Rough figures, taken from calculations and perturbed at random.

According to approximate r²SCAN, the E(dopant in AlAs) − E(dopant in GaAs) for a substitutional Sc impurity (Al or Ga site) at the AlAs/GaAs(001) interface (1.56×10¹⁴ atoms/cm²) equals -0.17 eV.
This section concerns the aluminum impurity occupying germanium site 3 in plane 4, surrounded by 1 Ge and 3 Si, at an amorphous Ti$_{0.50}$(Si,Ge)0.50 contact on Si$_{0.5}$Ge$_{0.5}$ (sample 4), whose segregation energy relative to the bulk in approximate HSE06 (Ansatz, unrelaxed) is about -0.5 eV.
What does approximate HSE06 give for the charge-state transition level (2-/3-) under the CBM of a magnesium–vacancy defect pair (Mg$_{\mathrm{Zn}}$–V$_{\mathrm{In}}$) in IGZO (InGaZnO$_4$) (P2/m, no. 10, ordered alloy phase) (remark: Mg_Zn–v_In(-2) can rearrange into a lower defect; Mg_Zn–v_In(-3) can rearrange into a lower defect; Mg_Zn–v_In can rearrange into a lower defect)? about 1.34 eV.
Here the dopant energy at the interface relative to that in bulk GaAs for Cu_i at the AlAs/GaAs(001) heterointerface (1.56×10¹⁴ atoms/cm²) is given by approximate HSE06 as about -0.2 eV.
In the approximate r²SCAN description of N$_{\mathrm{i}}$ diffusion in fcc elemental silver, the E$_m$ (3D) is 0.96 eV.
The metastable charge-state transition level (+/0) under the CBM that approximate HSE06 assigns to a nitrogen–silicon defect pair (N$_{\mathrm{O}}$–Si$_{\mathrm{Ge}}$) in tetragonal germania is 4.20 eV.
The table lists the approximate LDA (VASP, mesh ang: 32) average segregation energy per defect for a Σ19(331) grain boundary in Co with N in hole 1, in a 2-fold cell as about 0.0 eV.
For a system consisting of a vacancy–fluorine defect pair (V$_{\mathrm{Si}}$–F$_{\mathrm{i}}$) in 4H-silicon carbide (remark: v_Si–F_i can rearrange into a lower defect), the approximate HSE06 charge-state transition level (2-/3-) under the CBM is -0.01 eV.
Question: For the WSeS/ZrSSe vdW heterojunction (remark: this method failed a lab check: barrier for holes), what is the valence band offset of the bottom layer with respect to the top layer in approximate r2SCAN+rVV10 with HSE06 band edges? Answer: -0.4 eV.
For the valence band offset of the film with respect to the substrate for SiS$_2$ (100) on top of AgScO$_2$ (0001), the approximate r2SCAN+rVV10 with HSE06 band edges value is about -2.8 eV.
In the case of a-Ti$_{0.50}$(Si,Ge)0.50/Si$_{0.5}$Ge$_{0.5}$ (wide contact sample 3, dopant: S on Ge, plane 5, site 6, NN: 1 Ge, 3 Si), the electron SBH shift from approximate HSE06 + spin-orbit coupling is -0.70 eV.
In this work, the E$_b$ for E$_F$ = E$_v$ + E$_g$/2 (energy cost of separating the pair) for a carbon–niobium defect pair (C$_{\mathrm{O}}$–Nb$_{\mathrm{Hf}}$) in baddeleyite-type hafnia at the approximate HSE06 level is 1.15 eV.
Approximate r²SCAN predicts the dopant energy at the interface relative to that in bulk In$_{0.5}$Ga$_{0.5}$As for Ge substituting for Al, Ga or In at the In$_{0.5}$Al$_{0.5}$As/In$_{0.5}$Ga$_{0.5}$As(001) interface (1.44×10¹⁴ atoms/cm²) to be -0.02 eV.
For the monovacancy formation energy of migration of the Ga$_{\mathrm{Mo}}$–V$_{\mathrm{Mo}}$ pair in bcc molybdenum, approximate r²SCAN yields 3.05 eV.
When a fluorine–magnesium defect pair (F$_{\mathrm{C}}$–Mg$_{\mathrm{Si}}$) in 4H-silicon carbide is treated with approximate r²SCAN, the relative energy of the most stable configuration found at 3.61 Å separation (q = +1, closest pair set to zero) is 1.8 eV.
[approximate r²SCAN] The ideal work of separation with unrelaxed surfaces for crystalline Zr3HfN4 on amorphous Al2O3 with 4.5 O/nm² between them (remark: a learned potential made the glass) is 4.31 J/m^2.
If you need the charge-state transition level (0/2-) referenced to the VBM for a phosphorus–fluorine defect pair (P$_{\mathrm{Si}}$–F$_{\mathrm{i}}$) in alpha-quartz silicon dioxide (P3$_2$21, no. 154) (remark: P_Si–F_i(0) is lower with its parts further apart; the host may rearrange around P_Si–F_i(-2)), approximate PBE0 gives 7.06 eV.
